Machine-learning estimates, not calculations

According to estimated r2SCAN+rVV10, tetragonal TaTe4(110) on tetragonal CoPt(101) has an interface separation energy of 1.43 J m-2. At the estimated r2SCAN+rVV10 level, tetragonal Zr3Te(100) on cubic NbC(100) shows an interface separation energy of 2.27 J m-2. At the estimated r2SCAN+rVV10 level, orthorhombic MgSiN2(100) on α-BiTaO4(110) shows an interface separation energy of 2.49 J m-2. According to estimated r2SCAN+rVV10, cubic Tl2PtCl6(111) on SiO2(001) (I-42d) has an interface separation energy of 0.64 J m-2. At the estimated r2SCAN+rVV10 level, cubic LaNi2(111) on cubic CdSe(111)A (remark: this method failed a lab check: work of separation) shows an interface separation energy of 1.84 J m-2. According to estimated r2SCAN+rVV10, P63/mmc Tm(0001) on I41md NbAs(103) has an interface separation energy of 3.16 J m-2. According to estimated r2SCAN+rVV10, Pm-3m VTc(111) on Cmcm ZrSi2(001) has an interface separation energy of 4.35 J m-2. At the estimated r2SCAN+rVV10 level, trigonal Ta2C(0001) on tetragonal Ga2AsP(100) [zincblende (110)] (remark: this method failed a lab check: work of separation) shows an interface separation energy of 3.19 J m-2.